These calculated values have been blurred a little, so none is exact

Calculations on a Hf_La substitution paired with Si at a La site in hexagonal La2O3 with approximate HSE06 (remark: the host may rearrange around Hf_La–Si_La(+5)) yield a binding energy (Fermi level at the host's own trapped hole's level) of 0.79 eV.
Calculations on a complex of Mg replacing a Si atom and substitutional Mg on the Si sublattice in β-Si3N4 with approximate HSE06 (remark: the host may rearrange around Mg_Si–Mg_Si(-1)) yield a binding energy associated with Mg_Si(-1) + Mg_Si(0) → Mg_Si–Mg_Si(-1) of 1.46 eV.
With approximate HSE06, we obtain for Mg substituting for Ga paired with O substituting for N in wurtzite GaN (space group P63mc) a binding energy (Fermi level at the valence band's top) of 0.62 eV.
Calculations on a complex of C at a Si site and a Sn atom occupying a Si site in α-quartz SiO2 with approximate HSE06 yield a stabilization energy of the pair in C_Si(0) + Sn_Si(0) → C_Si–Sn_Si(0) of 0.39 eV.
With approximate HSE06, we obtain for a F atom occupying an O site next to a Ti_Hf substitution in monoclinic HfO2 a binding energy when E_F lies at the host's own trapped hole's level of -0.43 eV.
Calculations on substitutional Si on the Zr site next to a single F interstitial in monoclinic ZrO2 with approximate HSE06 (remark: Si_Zr–F_i can rearrange into a lower defect; the host may rearrange around Si_Zr–F_i(+2); F_i(+1) can rearrange into a lower defect; F_i can rearrange into a lower defect) yield an equilibrium binding energy at the host's own trapped hole's level of 0.65 eV.
Calculations on a Zn_In substitution next to a F interstitial in bixbyite In2O3 (space group Ia-3) with approximate HSE06 (remark: Zn_In–F_i(0) can rearrange into a lower defect; the host may rearrange around Zn_In–F_i(0); Zn_In–F_i can rearrange into a lower defect; F_i can rearrange into a lower defect) yield a neutral binding energy of 0.54 eV.
Calculations on Ga replacing a Si atom next to interstitial O in 4H-SiC (space group P63mc) with approximate HSE06 yield a binding energy (Fermi level at the conduction band's bottom) of -0.78 eV.